ML-HSE06 with spin–orbit coupling gives In$_{0.1875}$Ga$_{0.8125}$As$_{0.25}$Sb$_{0.75}$/Zn$_{0.875}$Mg$_{0.125}$Se, pseudomorphic on InP(001) (remark: this method failed a lab check) a conduction band offset ΔE$_{c}$ (positive if lower in In$_{0.1875}$Ga$_{0.8125}$As$_{0.25}$Sb$_{0.75}$) of 0.05 eV.